{"compound": "MgPd3", "space_group": "Immm", "system": "(110) surface", "method": "ML-r2SCAN", "surface energy [J m-2]": 1.52}